Surrogate-model predictions

antiferrodistortive strontium titanate, defect pair of a Te substitutional on O and an As substitutional on Ti; ML-HSE06 hybrid DFT; binding energy (positive if they attract) (As_Ti(+1) + Te_O(+6) + h⁺ → As_Ti–Te_O(+8)): 0.14 eV
β-silicon nitride, defect pair of a Re substitutional on Si and a Nb substitutional on Si; ML-predicted HSE06 hybrid DFT (remark: shallow levels aren't counted); transition level above valence band (0/-1): 3.93 eV
cubic gallium arsenide, defect pair of a P substitutional on As and a Ga-on-As antisite defect; ML-predicted HSE06 hybrid DFT (remark: shallow levels aren't counted); transition level below conduction band (-1/-2): 0.57 eV
wurtzite ZnO (P63mc), Ba on Zn's site next to interstitial Cr; ML-estimated HSE06 hybrid DFT (remark: shallow levels aren't counted); transition level above valence band (+2/+1): 1.51 eV
4H-silicon carbide (P6₃mc), defect pair of a S substitutional on Si and a Be substitutional on Si; ML-HSE06 hybrid DFT (remark: shallow levels aren't counted); transition level above valence band (0/-1): 2.8 eV
zircon-type hafnium silicate, defect pair of interstitial Cl and a N substitutional on O; estimated HSE06 hybrid DFT; binding energy (positive if they attract) (between neutral defects): 2.64 eV
monoclinic hafnium oxide, defect pair of interstitial N and a Ba substitutional on Hf; ML-estimated HSE06 hybrid DFT; binding energy (positive if they attract) (Ba_Hf(-2) + N_i(-1) → Ba_Hf–N_i(-3)): 0.1 eV
bixbyite indium oxide, defect pair of a B substitutional on In and an As substitutional on In; ML-HSE06 hybrid DFT; binding energy (positive if they attract) (As_In(0) + B_In(0) → As_In–B_In(0)): 0.54 eV
zinc-blende ZnTe (F4̄3m), migration of the Si_Zn–Va_Zn pair, q = -2; estimated HSE06 hybrid DFT; migration barrier: 1.72 eV
diamond cubic Si (Fd-3m), Sc on Si's site next to a vacancy of Si; estimated HSE06 hybrid DFT (remark: shallow levels aren't counted); transition level above valence band (+1/0): 0.17 eV
WS2 (P63/mmc), Sb migration by the interstitial mechanism, bulk 2H, charge 0; ML-estimated HSE06 hybrid DFT; migration barrier: 0.98 eV
alpha-alumina (R3̄c), defect pair of interstitial Cu and a La substitutional on Al; ML-HSE06 hybrid DFT; binding energy (positive if they attract) (Fermi level at the conduction band's bottom): 0.76 eV
2H-aluminum nitride, defect pair of interstitial H and a Fe substitutional on Al; surrogate HSE06 hybrid DFT; binding energy (positive if they attract) (Fe_Al(0) + H_i(+1) → Fe_Al–H_i(+1)): 0.27 eV
CuAu-I ordered InGaAs2 (P-4m2), F on As's site next to a vacancy of In, an ordered alloy; ML-estimated HSE06 hybrid DFT; binding energy (positive if they attract) (F_As(+1) + v_In(-2) → F_As–v_In(-1)): 2.28 eV
anatase TiO2 (I41/amd), As on O's site next to Ga on Ti's site; ML-HSE06 hybrid DFT (remark: shallow levels aren't counted); transition level below conduction band (+2/+1): 1.06 eV
hexagonal gallium nitride, defect pair of a vacant Ga site and a Mg substitutional on Ga; ML-estimated HSE06 hybrid DFT (remark: shallow levels aren't counted); transition level above valence band (+1/0): 0.59 eV
diamond-cubic carbon (Fd3̄m), migration of the Ga interstitial, q = +3; ML-estimated HSE06 hybrid DFT; migration barrier: 2.33 eV
ZB indium phosphide, defect pair of a vacant P site and an Ag substitutional on In; estimated HSE06 hybrid DFT; binding energy (positive if they attract) (Ag_In(0) + v_P(+1) → Ag_In–v_P(+1)): 2 eV
diamond-cubic Ge (Fd-3m), Mg on Ge's site next to S on Ge's site; estimated HSE06 hybrid DFT; binding energy (positive if they attract) (between neutral defects): 2.71 eV
rutile tin dioxide (P4₂/mnm), migration of the vanadium interstitial, q = +5; estimated r2SCAN meta-GGA; migration barrier: 0.69 eV
cubic boron arsenide, defect pair of a P substitutional on As and a Ba substitutional on B; ML-HSE06 hybrid DFT; binding energy (positive if they attract) (Fermi level at the conduction band's bottom): 0.66 eV
α-quartz GeO2 (P3121), Zr on Ge's site next to interstitial F; ML-estimated HSE06 hybrid DFT; binding energy (positive if they attract) (Zr_Ge(0) + F_i(0) → Zr_Ge–F_i(0)): 0.68 eV
tetragonal tin monoxide (P4/nmm), migration of the Sb interstitial, q = +1; ML-estimated HSE06 hybrid DFT; migration barrier: 0.74 eV
sphalerite (zinc sulfide), defect pair of a C substitutional on S and an As substitutional on S; ML-predicted HSE06 hybrid DFT (remark: shallow levels aren't counted); transition level above valence band (0/-1): 1.16 eV
zinc-blende gallium phosphide, defect pair of a Re substitutional on Ga and an In substitutional on Ga; ML-HSE06 hybrid DFT (remark: shallow levels aren't counted); transition level above valence band (+2/+1): 0.41 eV
fluorite-type calcium fluoride (Fm3̄m), migration of the N interstitial, q = +3; surrogate r2SCAN meta-GGA; migration barrier: 0.9 eV
orthorhombic disilicon dinitride oxide (Cmc2₁), migration of the vanadium interstitial, q = +1; ML-estimated r2SCAN meta-GGA; migration barrier: 0.55 eV
cubic yttrium oxide (Ia3̄), defect pair of interstitial Cl and a W substitutional on Y; ML-estimated HSE06 hybrid DFT (remark: shallow levels aren't counted); transition level above valence band (+3/+2): 1.59 eV
bixbyite scandium oxide (Ia3̄), migration of the Sn interstitial, q = +2; ML-HSE06 hybrid DFT; migration barrier: 1.71 eV
hexagonal La2O3 (P-3m1), Be on La's site next to Hf on La's site; estimated HSE06 hybrid DFT; binding energy (positive if they attract) (Be_La(-1) + Hf_La(+1) → Be_La–Hf_La(0)): 0.5 eV
HfZrO4 (Pc), K on Zr's site next to interstitial Cu, an ordered alloy; ML-predicted HSE06 hybrid DFT (remark: shallow levels aren't counted); transition level below conduction band (-1/-2): 2.73 eV
2H-tungsten diselenide (P6₃/mmc), defect pair of a vacant Se site and a Sr substitutional on W; surrogate HSE06 hybrid DFT; binding energy (positive if they attract) (Sr_W(+1) + v_Se(0) → Sr_W–v_Se(+1)): 1.6 eV